Ba4ClSe3 (P21212, No. 18) was studied in ML-r2SCAN+rVV10, where its E_f equals -2.35 eV atom⁻¹.